Estimates, from a fitted model

# ML-estimated Debye temperature [kelvins]; ML-estimated thermal conductivity [W/(m K)]; ML-estimated enthalpy of formation [eV/atom]
NiPbSb 220 19.9 -0.16
Si₃SbAu 290 12.2 -0.01
Ce₂B₅Re₃ (space group P4/mnc) 360 8.3 -0.56
Sr2MnAs2 250 2.14 -1.06
SnSrAs 220 11.1 -0.84
CeAg₀.₀₄₈Cu₀.₃₅₂Se₂ 230 1.16 -1.74
Li₂SiPt₃ 270 39.3 -0.72
Ni₈Nb₁₀GeP₉ 460 8.1 -0.86
NdCu2O2 310 1.88 -1.89
CuYGe (space group P6₃mc) 360 8.9 -0.70
V₂Al₅As₅ 370 4.59 -0.51
Cr₀.₇Ru₀.₃ 480 10.3 0.03
SmCuAsO 290 3.68 -1.90
CoLa₆Se₂ (space group P6̄2m) 180 1.56 -0.95
Sn₂Os 280 19.2 -0.01
CsKI₂Cl₂ 110 0.456 -1.44
W₂Tl₂O₉ 260 2.49 -1.64
IrBaSi₃ 340 18.3 -0.62
GdSi₃Nb 440 7.4 -0.72
Fe₃BiO 240 4.54 -0.40
PbHg₃Se₅ 140 0.466 -0.26
SrCu2As1.72Sb0.28 230 12.3 -0.59
CaNa₂Ge₂ 280 11.7 -0.37
Ba₀.₉₂Ni₄Sb₁.₄Sn₁₀.₆ 240 16.3 -0.32
SmPd2Sn2 220 19.7 -0.84
Ir3O7 440 75 -0.75
ZrCr₂O₈ 370 3.86 -2.19
RhHfSi 340 9.9 -1.11
AlGeH₉C₃Cl₂O (space group P2₁/c) 240 1.77 -0.51
TaSe₁.₀₅S₀.₉₅ 210 9.4 -1.05
YMnNbFeV 310 7.4 -0.13
InCu₂Gd₂ 220 12.5 -0.41